Predictions of a model fitted to DFT (not simulated directly):

## C2/c Li3TaO4(001) covered by I41md NbP(101), lattice match 2
ML-r²SCAN+rVV10 results
remark: this method failed a lab check
interfacial work of separation: 1.25 J/m^2

## C2/m Gd3BiO3(100) covered by Pbca ZnAs(010)
ML-r²SCAN+rVV10 results
remark: this method failed a lab check
interfacial work of separation: 0.95 J/m^2

## P63/mmc InGaO3(0001) on P4/mmm Ca3BN3(110)
ML-r²SCAN+rVV10 results
remark: this method failed a lab check
interfacial work of separation: 1.49 J/m^2

## P63/mmc Sc2O2S(0001) on Cmcm BaPdS2(110)
ML-r²SCAN+rVV10 results
remark: this method failed a lab check
interfacial work of separation: 0.40 J/m^2

## F-43m GaAs(110) on R-3 MgPSe3(0001)
ML-r²SCAN+rVV10 results
remark: this method failed a lab check
interfacial work of separation: 0.23 J/m^2

## P63/mmc WSe2(0001) covered by Fm-3m Ca(111)
ML-r²SCAN+rVV10 results
remark: this method failed a lab check
interfacial work of separation: 0.89 J/m^2

## I4/mmm VNi3(112) covered by I4/mcm Mo5Si3(100), lattice match 4
ML-r²SCAN+rVV10 results
remark: this method failed a lab check
interfacial work of separation: 4.44 J/m^2

## P63/mcm Nb5N6(0001) on P3221 SiO2(01-11)
ML-r²SCAN+rVV10 results
remark: this method failed a lab check
interfacial work of separation: 2.07 J/m^2

## Pm-3m ZrRh3(110) covered by I-43m Ca4Al6O13(100)
ML-r²SCAN+rVV10 results
remark: this method failed a lab check
interfacial work of separation: 1.85 J/m^2

## R-3c AlF3(10-14) on P-3m1 CaZn2P2(0001)
ML-r²SCAN+rVV10 results
remark: this method failed a lab check
interfacial work of separation: 0.45 J/m^2

## I-42d CdSnAs2(110) covered by P42/mnm TiO2(110)
ML-r²SCAN+rVV10 results
remark: this method failed a lab check
interfacial work of separation: 0.47 J/m^2

## Pbam Ca2SnO4(010) covered by R-3m Sb(01-15)
ML-r²SCAN+rVV10 results
remark: this method failed a lab check
interfacial work of separation: 0.82 J/m^2

## P21/c Ag2SiS3(001) covered by Pa-3 RuTe2(110)
ML-r²SCAN+rVV10 results
remark: this method failed a lab check
interfacial work of separation: 0.67 J/m^2

## Pnnm CaCl2(100) covered by P21 HfZrO4(001) [ferroelectric hafnia (100)]
ML-r²SCAN+rVV10 results
remark: this method failed a lab check
interfacial work of separation: 1.00 J/m^2

## I41/amd Mo2N(001) on R-3m RbHoS2(10-14), fit 2
ML-r²SCAN+rVV10 results
remark: this method failed a lab check
interfacial work of separation: 1.13 J/m^2

## Fm-3m Al(100) covered by Pm-3n V3Sb(100)
ML-r²SCAN+rVV10 results
remark: this method failed a lab check
interfacial work of separation: 3.21 J/m^2

## Cmcm BaPd(010) covered by Fm-3m HfC(100)
ML-r²SCAN+rVV10 results
remark: this method failed a lab check
interfacial work of separation: 1.06 J/m^2

## Fm-3m Cu(100) covered by C2/m In2Ge2O7(010)
ML-r²SCAN+rVV10 results
remark: this method failed a lab check
interfacial work of separation: 1.76 J/m^2

## F-43m InAs(100) covered by Pnma SrCaGe(001)
ML-r²SCAN+rVV10 results
remark: this method failed a lab check
interfacial work of separation: 1.45 J/m^2

## Pnma Ca2Si(100) covered by R-3m AgScO2(01-12)
ML-r²SCAN+rVV10 results
remark: this method failed a lab check
interfacial work of separation: 1.37 J/m^2

## I41/amd Mo2N(001) covered by I41/amd Sn(100), lattice match 4
ML-r²SCAN+rVV10 results
remark: this method failed a lab check
interfacial work of separation: 2.14 J/m^2

## Cc Ga2Se3(010) covered by I4/mcm Ba3SiO5(110)
ML-r²SCAN+rVV10 results
remark: this method failed a lab check
interfacial work of separation: 1.19 J/m^2

## Pnma Ni2Si(001) on I-42d CuInSe2(101)
ML-r²SCAN+rVV10 results
remark: this method failed a lab check
interfacial work of separation: 1.63 J/m^2

## P63/mmc Al5C3N(0001) covered by F-43m BP(100)
ML-r²SCAN+rVV10 results
remark: this method failed a lab check
interfacial work of separation: 1.73 J/m^2